Machine-learned estimates follow: all values approximate what the named method would give, and none is a calculation or measurement. Some random noise has been added.

If you need the interface segregation energy for one chromium atom in an interstitial position where TaGe2 meets Si(100) (remark: an idealized interface), ML-estimated DFT-r2SCAN gives -1.63 eV.
The ML-estimated DFT-HSE06 result for the pair binding energy (neutral pair from neutral constituents, > 0 is attractive) of a Te substitutional on O paired with interstitial O (Te_{O}–Oᵢ) in InGaZnO₄ (P2/m, alloy with ordered site occupancy) is about 1.27 eV.
When sodium at an interstitial site placed at the Au (fcc)-on-Ge(110) interface (remark: an idealized interface) is treated with ML-estimated DFT-r2SCAN, the segregation energy (energy change on moving the dopant from inside the semiconductor to its most stable interface site) is -0.85 eV.
This section concerns C on O's site next to interstitial vanadium in alpha-SnO (P4/nmm), whose binding energy (positive if they attract) (between neutral defects) in ML-estimated DFT-HSE06 is 1.67 eV.
The binding energy of the complex for neutral pair from neutral constituents (positive = bound) that ML-estimated DFT-HSE06 assigns to the vacancy–C complex (VO–CGe) in rutile germanium dioxide (#136) is 1.12 eV.
[ML-estimated DFT-r2SCAN] The relaxed work of separation (impurity left on the energetically preferred surface) for the Fe(110)/rock salt-type TiN(001) interface after the addition of an amount of fluorine equivalent to 0.20 ML (remark: not checked against measurements) is 0.7 J m-2.
According to ML-estimated r²SCAN+rVV10, the work of separation (relaxed, with the impurity staying on whichever surface gives the lower energy) for a film of In(101) on Mn5Si3-type Ti5Si3(10-10) with 4.4 atoms of fluorine per square nanometre at the interface (remark: this method has passed no lab check, and failed one on pairs that react) equals about 0.9 J m-2.
Estimated segregation energy per dopant atom for a single ruthenium interstitial at the buried interface of Ni3Ge (Cu3Au type)-covered Si(100) (remark: an idealized interface) (ML-estimated DFT-r2SCAN): -2.0 eV.
Turning to the phosphorus-nitrogen pair (PO–NO) in α-SnO (P4/nmm), the ML-estimated DFT-HSE06 binding energy (neutral defects, > 0 is attractive) amounts to 0.3 eV.
